These calculated values have been blurred a little, so none is exact

We ran approximate HSE06 on F substituting for O paired with Sn replacing a Ga atom in InGaZnO4 in P2/m (an ordered alloy) and found that its binding energy for all-neutral constituents is -0.02 eV. When the K interstitial with charge +1 in BN (zinc-blende) is calculated with approximate HSE06, the long-range migration barrier (in all three dimensions) is 1.5 eV. When the La-on-Hf substitution in the first coordination shell of La at a site normally held by Hf in polar orthorhombic HfO2 is calculated with approximate HSE06, the complex binding energy with E_F at the conduction band's bottom is 0.06 eV. When a complex of Ti replacing a Si atom and a H atom at an interstitial site in beta-Si3N4 in P63/m is calculated with approximate HSE06 (remark: some electrons of Ti_Si–H_i(-3) may be the host's own), the binding energy (positive if they attract) (Ti_Si(-2) + H_i(-1) → Ti_Si–H_i(-3)) is -0.27 eV. We ran approximate HSE06 on S migration by the vacancy mechanism in GaAs in F-43m (zinc-blende, on As's site, paired with a vacancy of As, charge +2) (remark: The guest and the vacancy have formal charges of one sign, so they may repel, and be kept together only by the definition) and found that its migration energy (in all three dimensions) is 2.44 eV. When the N interstitial as a nearest neighbour of the N_i defect in 2H-AlN is calculated with approximate HSE06, the binding energy (positive if they attract) (N_i(-1) + N_i(-1) → N_i–N_i(-2)) is 0.17 eV. When F on the O sublattice next to one H atom in an interstitial position in theta-Al2O3 is calculated with approximate HSE06, the E(+2/0) − E_VBM is 3.66 eV. We ran approximate HSE06 on the F-on-O substitution paired with Al at a site normally held by Sc at nearest-neighbour distance in cubic Sc2O3 in Ia-3 and found that its transition level above valence band (0/-1) is 6.05 eV. When the Al_Si-V_Si complex in diamond cubic Si in Fd-3m is calculated with approximate HSE06, the binding energy of the pair in charge state -2 is 1.23 eV. We ran approximate HSE06 on the Na_Mg-V_O complex in rock-salt MgO and found that its defect-pair binding energy for Na_Mg(-1) + v_O(0) → Na_Mg–v_O(-1) is 0.4 eV. We ran approximate HSE06 on substitutional F on the O site and Al on the Si sublattice side by side in α-quartz SiO2 and found that its stabilization energy of the pair in Al_Si(0) + F_O(+1) → Al_Si–F_O(+1) is 0.83 eV. When a complex of Cd at a Ga site and a P vacancy in zinc-blende GaP in F-43m is calculated with approximate HSE06 (remark: v_P can rearrange into a lower defect), the binding energy of the pair in charge state +2 is 1.36 eV. When P_i^-1 in GaN in P63mc (wurtzite) is calculated with approximate r2SCAN (remark: In r2SCAN a form with the displaced host atom further from the guest, or the host further rearranged, lies up to 0.5 eV below the lowest compact form), the energy barrier for diffusion (excluding formation) (within the (0 0 1) plane) is 1.23 eV. We ran approximate HSE06 on a single N atom replacing O as a nearest neighbour of F on the O sublattice in hexagonal GeO2 (remark: F_O–N_O(0) has rearranged away from the named sites) and found that its binding energy with pair and constituents neutral is 4.44 eV. We ran approximate HSE06 on an empty Mo lattice site paired with the H_i defect at nearest-neighbour distance in 2H-MoS2 in P63/mmc (remark: v_Mo–H_i(-3) may not be converged) and found that its binding energy of the complex formed via v_Mo(-2) + H_i(-1) → v_Mo–H_i(-3) is 2.02 eV. When Y on Zr moving with a neighbouring V_Zr with charge -5 in ZrO2 in P21/c (monoclinic) is calculated with approximate HSE06 (remark: The guest and the vacancy have formal charges of one sign, so they may repel, and be kept together only by the definition), the hopping barrier for long-range diffusion (along [0 0 1]) is 2.79 eV. We ran approximate HSE06 on a nearest-neighbor pair of a H atom at an interstitial site and O on the C site in 3C-SiC in F-43m and found that its charge-neutral pair binding energy is 2.21 eV. When the Sn_Ge-O_i complex in SiGe, ordered as zinc blende (the real alloy is random) is calculated with approximate HSE06 (remark: Sn_Ge–O_i(0) can rearrange into a lower defect; Sn_Ge(0) can rearrange into a lower defect), the neutral binding energy is -0.72 eV. We ran approximate r2SCAN on Ru atom at an interstitial site in charge state +1 in fluorite CaF2 (unpaired electrons: 3) (remark: 1 of the search's elastic bands or relaxations gave no result, which could hide a lower path; r2SCAN's barrier changed by -0.36 eV from the smaller supercell to the larger, so it may not be converged in the cell's size) and found that its hopping barrier for long-range diffusion (in all three dimensions) is 2.24 eV. When the Mg_Hf-Ti_Hf pair in HfZrO4 in Pc (an ordered alloy) is calculated with approximate HSE06, the location of ε(-3/-4) above the valence band edge is 4.93 eV. When the Sn_Ga-Zn_Ga pair in β-Ga2O3 is calculated with approximate HSE06, the transition level above valence band (+1/0) is 0.19 eV. We ran approximate r2SCAN on interstitial Ag diffusion in GaSb in F-43m (zinc-blende, charge +1) and found that its long-range migration barrier (in all three dimensions) is 0.31 eV. We ran approximate HSE06 on one Si atom in place of a host In atom in the first coordination shell of the Mg-on-In substitution in bixbyite In2O3 in Ia-3 (remark: the host may rearrange around Mg_In–Si_In(+2); the host may rearrange around Mg_In(+1)) and found that its binding energy for E_F pinned at the host's own trapped hole's level is 0.66 eV. When hafnium substituting for yttrium next to a missing oxygen atom in bixbyite Y2O3 is calculated with approximate HSE06, the -1/-2 ionization level above the VBM is 6.35 eV. We ran approximate HSE06 on the Y_Sn-Y_Sn complex in α-SnO in P4/nmm and found that its binding energy when E_F lies at the valence band's top is 0.32 eV. When interstitially diffusing C in the 0 charge state in CdTe in F-43m (zinc-blende, unpaired electrons: 2) is calculated with approximate r2SCAN (remark: If the spin changes on the way, to 0 unpaired electrons, the barrier in r2SCAN could be as low as 0.78 eV; If the spin changes on the way, to 0 unpaired electrons, the barrier in HSE06 could be as low as 0.80 eV), the rate-limiting migration barrier (in all three dimensions) is 0.86 eV. We ran approximate HSE06 on the +2 state of Ti atom at an interstitial site in zircon, ZrSiO4 (unpaired electrons: 2) and found that its kinetic barrier to long-range diffusion (along [0 0 1]) is 0.19 eV. We ran approximate r2SCAN on interstitially diffusing Sb, q = -1 in ZnS (zinc-blende) (remark: In r2SCAN a form with the displaced host atom further from the guest, or the host further rearranged, lies up to 0.2 eV below the lowest compact form) and found that its energy barrier for diffusion (excluding formation) (in all three dimensions) is 0.09 eV. We ran approximate r2SCAN on Fe on interstitial sites in charge state 0 in AlAs (zinc-blende, unpaired electrons: 2) and found that its kinetic barrier to long-range diffusion (in all three dimensions) is 0.98 eV. We ran approximate r2SCAN on Ni-site Ge with an adjacent Ni vacancy in NiSi (orthorhombic) and found that its migration barrier (along [0 1 0]) is 2.54 eV. When the Br interstitial in charge state -1 in diamond is calculated with approximate r2SCAN (remark: r2SCAN's barrier changed by +0.36 eV from the smaller supercell to the larger, so it may not be converged in the cell's size), the migration barrier (in all three dimensions) is 5.8 eV. When Mg on Al's site next to a vacancy of O in rhombohedral LaAlO3 is calculated with approximate HSE06, the ε(0/-1) − E_V is 4.17 eV.